This document contains no calculations or measurements, only machine-learned estimates of what each named method would give. Some random noise has been added.

[surrogate r2SCAN] The segregation energy per atom (most stable interface position minus a position inside the semiconductor) for one gallium atom in place of a host Si atom sitting between the Lu film and the Si(001) surface (remark: an idealized interface) is -1.1 eV.
If you need the segregation energy (best interface site versus semiconductor bulk, negative values favour pile-up) for the boron interstitial at the SiGe(001) face beneath a layer of Ga (α-gallium) (remark: an idealized interface), surrogate r2SCAN gives -3.6 eV.
We report the surrogate r2SCAN segregation energy for a single nitrogen atom replacing Si at the SiGe(001) face beneath a layer of TiSi (remark: an idealized interface) as -3.1 eV.
For a single aluminum interstitial at an interface site in the HfN (rock salt)/Si(110) stack (remark: an idealized interface), the surrogate r2SCAN dopant segregation energy (best interface site relative to the semiconductor interior, negative if the interface is preferred) is about -2.0 eV.
The bulk-to-interface segregation energy for nitrogen on a host lattice site at the interface of Cu on Si(111) (remark: an idealized interface), according to surrogate r2SCAN, is about -1.99 eV.
The surrogate r2SCAN bulk-to-interface segregation energy for the ScNi$_2$Ga (relaxed from COD 1523490)/Ge(001) heterointerface hosting interstitial boron (remark: an idealized interface) is about -2.78 eV.
Surrogate r2SCAN puts the bulk-to-interface segregation energy for substitutional bismuth in the interfacial region of Sr/Ge(111) (remark: an idealized interface) at -1.4 eV.
Property: solute segregation energy (energy with the dopant at its preferred interface site less that with it in the semiconductor); system: iron at an interstitial site at the plane of contact between Pd$_2$Ge (Fe2P type) and Si(111) (remark: an idealized interface); surrogate r2SCAN value: -1.1 eV.
In the case of the S_i defect at the interface of Si(111) with an overlayer of Mo$_3$Ga (relaxed from COD 4003990) (remark: an idealized interface), the dopant segregation energy (best interface site relative to the semiconductor interior, negative if the interface is preferred) from surrogate r2SCAN is about -3.50 eV.
The surrogate r2SCAN prediction for the segregation energy (best interface site versus semiconductor bulk, negative values favour pile-up) of iron at an interstitial site placed at the Zn (hcp)-on-Ge(001) interface (remark: an idealized interface) is -1.7 eV.
Note that the surrogate r2SCAN segregation energy (minimum dopant energy over interface sites minus its energy within the semiconductor) for one copper atom in an interstitial position at the interface between GdSi (FeB type) and Si(110) (remark: an idealized interface) is about -1.61 eV.
